Estimated by a model fitted to DFT

When tetragonal TmOI(001) covered by CsCl-type YAg(100) is calculated with surrogate r2SCAN+rVV10 (remark: this method failed a lab check: work of separation), the work per unit area to separate the interface into two free surfaces is 1 J m⁻².
When t-ZrO2(001) covered by L12 TmIn3(100) is calculated with surrogate r2SCAN+rVV10 (remark: this method failed a lab check: work of separation), the work per unit area to separate the interface into two free surfaces is 1.4 J m⁻².
When cubic ZnTe(110) covered by cubic TiN(100) is calculated with surrogate r2SCAN+rVV10 (remark: this method failed a lab check: work of separation), the work per unit area to separate the interface into two free surfaces is 0.5 J m⁻².
When cubic Rb2O(100) covered by orthorhombic AuSn4(010) is calculated with surrogate r2SCAN+rVV10 (remark: this method failed a lab check: work of separation), the work per unit area to separate the interface into two free surfaces is 0.5 J m⁻².
When trigonal ZrSe2(0001) covered by hexagonal Cr2AlC(0001) is calculated with surrogate r2SCAN+rVV10 (remark: this method failed a lab check: work of separation), the work per unit area to separate the interface into two free surfaces is 1.9 J m⁻².
We ran surrogate r2SCAN+rVV10 on rock-salt NbN(100) covered by tetragonal TiAl(110) and found that its work per unit area to separate the interface into two free surfaces is 2.4 J m⁻².
When orthorhombic perovskite YScO3(100) covered by MgCu2-type YPt2(110) is calculated with surrogate r2SCAN+rVV10 (remark: this method failed a lab check: work of separation), the work per unit area to separate the interface into two free surfaces is 1.8 J m⁻².
When β-Li3Sb(111) covered by rhombohedral RbHoS2(10-14) is calculated with surrogate r2SCAN+rVV10, the work per unit area to separate the interface into two free surfaces is 0.8 J m⁻².
We ran surrogate r2SCAN+rVV10 on TiO2(100) [P4_2/mnm] covered by orthorhombic Rb2PtS2(011) and found that its work per unit area to separate the interface into two free surfaces is 0.5 J m⁻².
We ran surrogate r2SCAN+rVV10 on P63/mmc Zr2InN(0001) on P-3m1 Co2AlSi2(0001) and found that its work per unit area to separate the interface into two free surfaces is 4.2 J m⁻².
When cubic BaSe(100) covered by B2 SmRh(100) is calculated with surrogate r2SCAN+rVV10 (remark: this method failed a lab check: work of separation), the work per unit area to separate the interface into two free surfaces is 1.2 J m⁻².
When NaCl-type TbAs(100) covered by tetragonal Fe2B(211) is calculated with surrogate r2SCAN+rVV10, the work per unit area to separate the interface into two free surfaces is 2.1 J m⁻².
When cubic ScPt3(110) covered by bcc Cr(110) is calculated with surrogate r2SCAN+rVV10, the work per unit area to separate the interface into two free surfaces is 5.3 J m⁻².
We ran surrogate r2SCAN+rVV10 on tetragonal GeO2(100) covered by tetragonal Pt2Si(101) (remark: this method failed a lab check: work of separation) and found that its work per unit area to separate the interface into two free surfaces is 0.5 J m⁻².
When rhombohedral RbLaS2(0001) covered by face-centered cubic Pt(111) is calculated with surrogate r2SCAN+rVV10 (remark: this method failed a lab check: work of separation), the work per unit area to separate the interface into two free surfaces is 0.4 J m⁻².
When cubic ZnS(110) covered by monoclinic As2Te3(201) is calculated with surrogate r2SCAN+rVV10, the work per unit area to separate the interface into two free surfaces is 0.2 J m⁻².
When B2 PrCd(110) covered by A15 Nb3Te(110) is calculated with surrogate r2SCAN+rVV10, the work per unit area to separate the interface into two free surfaces is 2.9 J m⁻².
When bct In(001) covered by tetragonal Ti2N(111) is calculated with surrogate r2SCAN+rVV10, the work per unit area to separate the interface into two free surfaces is 2.4 J m⁻².
When La(111) on NaF(001) (rock salt structure) is calculated with surrogate r2SCAN+rVV10 (remark: this method failed a lab check: a work of adhesion's change between two substrates), the reversible work per unit area to separate the interface into two free surfaces is 0.5 J m⁻².
We ran surrogate r2SCAN+rVV10 on Cmcm ScSi(010) on I-42d MgSiAs2(110) (remark: this method failed a lab check: work of separation) and found that its work per unit area to separate the interface into two free surfaces is 1.5 J m⁻².
When orthorhombic Bi2GeO5(110) covered by cubic YPd3(100) is calculated with surrogate r2SCAN+rVV10 (remark: this method failed a lab check: work of separation), the work per unit area to separate the interface into two free surfaces is 2.3 J m⁻².
When tetragonal InGaSb2(100) [zincblende (110)] covered by orthorhombic InSbS3(001) is calculated with surrogate r2SCAN+rVV10, the work per unit area to separate the interface into two free surfaces is 0.3 J m⁻².
We ran surrogate r2SCAN+rVV10 on hexagonal GaS(0001) covered by orthorhombic CsS(010) and found that its work per unit area to separate the interface into two free surfaces is 0.2 J m⁻².
When Pm-3m ScPd3(111) on Fdd2 PdF4(100) is calculated with surrogate r2SCAN+rVV10 (remark: this method failed a lab check: work of separation), the work per unit area to separate the interface into two free surfaces is 4.2 J m⁻².
When Pmmn Ag3Sn(001) on R-3m NaRhO2(10-14) is calculated with surrogate r2SCAN+rVV10 (remark: this method failed a lab check: work of separation), the work per unit area to separate the interface into two free surfaces is 1.3 J m⁻².
When cubic LaSn3(111) covered by CsCl-type HoRh(100) is calculated with surrogate r2SCAN+rVV10, the work per unit area to separate the interface into two free surfaces is 2.8 J m⁻².
When bct In(001) covered by tetragonal Pd4S(001) is calculated with surrogate r2SCAN+rVV10, the work per unit area to separate the interface into two free surfaces is 3.2 J m⁻².
When orthorhombic ScAlN2(110) [wurtzite (10-10)] covered by hexagonal AgCoO2(0001) is calculated with surrogate r2SCAN+rVV10, the work per unit area to separate the interface into two free surfaces is 2 J m⁻².
We ran surrogate r2SCAN+rVV10 on rhombohedral Ni3Se2(01-12) covered by B1 NdTe(100) and found that its work per unit area to separate the interface into two free surfaces is 1.3 J m⁻².
When tetragonal Ni2B(110) covered by body-centered cubic Ta(110) is calculated with surrogate r2SCAN+rVV10, the work per unit area to separate the interface into two free surfaces is 5 J m⁻².
When Im-3m V(110) on R3m ZrCl2(0001) is calculated with surrogate r2SCAN+rVV10 (remark: this method failed a lab check: work of separation), the work per unit area to separate the interface into two free surfaces is 0.3 J m⁻².
When P63mc CdSe(11-20) on R-3m RbErO2(10-14) is calculated with surrogate r2SCAN+rVV10, the work per unit area to separate the interface into two free surfaces is 0.6 J m⁻².